1. tetragonal PbZrO3 (I4_1/amd, no. 141): ML-HSE06 estimated bandgap energy 3.29 eV
2. rhombohedral YTmCu2Ni2S8 (R-3m, no. 166): ML-HSE06 (remark: 4f levels left out) estimated bandgap energy 0.00 eV
3. monoclinic K4Sr6TeSe7 (Cc, no. 9): ML-HSE06 estimated bandgap energy 3.14 eV
4. cubic Cs3BiS3 (P2_13, no. 198): ML-HSE06 estimated bandgap energy 3.41 eV
5. CuCd3AlTe5 (C2221): ML-HSE06 estimated bandgap energy 1.71 eV
6. orthorhombic Na2SrCdP2 (Pmc2_1, no. 26): ML-HSE06 estimated bandgap energy 1.23 eV
7. RbCrAs2Se6S (C2): ML-HSE06 estimated bandgap energy 2.05 eV
8. tetragonal Li2CdCl4 (P4_122, no. 91): ML-DD-r2SCANH with spin-orbit coupling estimated bandgap energy 7.16 eV
9. Sr2ZnMoO6 (P21/c): an ML model of an optimally tuned hybrid with spin-orbit coupling estimated bandgap energy 3.98 eV
10. Ca2Pd12Cd2BN (P-4m2): ML-HSE06 estimated bandgap energy 0.00 eV
11. orthorhombic Al7In3Ga6O24 (Pnma, no. 62): ML-HSE06 estimated bandgap energy 4.49 eV
12. monoclinic AlSiO2N (Cc, no. 9): ML-HSE06 estimated bandgap energy 5.88 eV